Compound  Functional  Remark  n-type Schottky barrier height [eV]
Nb3Os/CdS (10-10)  ML-r2SCAN with HSE06 band edges  this method failed a lab check  0.05